Machine-learned estimates follow: all values approximate what the named method would give, and none is a calculation or measurement. Some random noise has been added.

Estimated bulk-to-interface segregation energy for the Na interstitial at the interface that silicon(111) forms with Ti₅Sn₃ (relaxed from COD 1541129) (remark: an idealized interface) (ML-estimated DFT (r2SCAN)): -0.8 eV.
The ML-estimated DFT (r2SCAN) number for the segregation energy (minimum dopant energy over interface sites minus its energy within the semiconductor) of one C atom in place of a host Ge atom in the interfacial region of platinum silicide (MnP type)/germanium(110) (remark: an idealized interface) is about -0.1 eV.
ML-estimated hybrid DFT (HSE06) predicts the binding energy (neutral defects, isolated defects minus complex) for the Zn$_{Ge}$–La$_{Ge}$ center in germanium (Ge) to be about 1.2 eV.
Here the binding energy (positive if they attract) (between neutral defects) for interstitial Pt next to interstitial vanadium in alpha-SnO (P4/nmm) is given by ML-estimated hybrid DFT (HSE06) as 1.2 eV.
According to ML-estimated r2SCAN+rVV10, the work of separation (relaxed, with the impurity staying on whichever surface gives the lower energy) for lanthanum(001) in contact with Hf-terminated strontium hafnate (101) (orthorhombic perovskite type) across an interface containing F at a coverage of 0.56 ML (remark: this method failed a lab check: a work of adhesion's change between two substrates) equals about 1.76 J m-2.
The stepwise interstitial binding energy for the dopant-decorated vacancy Ge4V in diamond cubic Si (Fd-3m) with one H atom in an interstitial position attached (remark: all defects neutral), according to ML-estimated hybrid DFT (HSE06), is 1.97 eV.
Going by ML-estimated hybrid DFT (HSE06), the Eb for neutral defects (positive if bound) for a C interstitial defect neighboring a Fe interstitial defect in Si should be about 1.4 eV.
Going by ML-estimated DFT (r2SCAN), the dopant segregation energy (best interface site relative to the semiconductor interior, negative if the interface is preferred) for C substituting for Si at the buried interface of YIn₃-covered silicon(110) (remark: an idealized interface) should be -0.8 eV.
System: a zirconium atom occupying a germanium lattice site neighboring an interstitial silver atom in zinc-blende Si0.5Ge0.5 (modeled as an ordered alloy); functional: ML-estimated hybrid DFT (HSE06); association energy for neutral defects (positive means attraction): 2.81 eV.
The ML-estimated hybrid DFT (HSE06) data give the total vacancy-dopant binding energy for a monovacancy with one Si and one Se substituted in its first shell in germanium (remark: all defects neutral) as 2.45 eV.
ML-estimated DFT (r2SCAN) predicts the dopant segregation energy for an interface between BaSi₆ (relaxed from COD 8103027) and silicon(001) containing an interstitial Sc atom (remark: an idealized interface) to be -1.26 eV.
What does ML-estimated hybrid DFT (HSE06) give for the total binding energy (neutral cluster relative to all its separate neutral parts, positive if bound) of the Ge2BV complex in diamond cubic silicon (Fd-3m, #227)? about 1.5 eV.
